Estimates for ideal, clean interfaces

## Dy (10$\bar{1}$1) (P6$_3$/mmc)/Mg$_2$NF (101) (I4$_1$/amd) stack
ML-estimated r2SCAN+rVV10 results
remark: this method failed a lab check: work of separation
work of separation: 1.54 J/m²

## Ga (111) (Cmce)/NaInSe$_2$ (10$\bar{1}$4) (R$\bar{3}$m) stack
ML-estimated r2SCAN+rVV10 results
remark: this method failed a lab check: work of separation
work of separation: 0.73 J/m²

## Pt (001)–SrMoO$_4$ (001) interface
ML-estimated r2SCAN+rVV10 results
remark: this method failed a lab check: a work of adhesion's change between two substrates
work of separation: 0.82 J/m²

## Ta (110) (Im$\bar{3}$m)/BaMoO$_4$ (001) (I4$_1$/a) stack
ML-estimated r2SCAN+rVV10 results
remark: this method failed a lab check: work of separation
work of separation: 2 J/m²

## CuZn (110)–Ga-terminated Ti$_2$GaC (0001) interface
ML-estimated r2SCAN+rVV10 results
remark: this method has passed no lab check, and failed one on pairs that react
work of separation: 2.62 J/m²

## TaRu (101) (P4/mmm)/AgBr (100) (Fm$\bar{3}$m) stack
ML-estimated r2SCAN+rVV10 results
remark: this method failed a lab check: work of separation
work of separation: 1.69 J/m²

## Nb$_5$Se$_4$ (110) (I4/m)/HfRu (111) (Pm$\bar{3}$m) stack
ML-estimated r2SCAN+rVV10 results
work of separation: 2.36 J/m²

## ErMg (100) (Pm$\bar{3}$m)/YPt$_2$ (100) (Fd$\bar{3}$m) stack
ML-estimated r2SCAN+rVV10 results
work of separation: 3.68 J/m²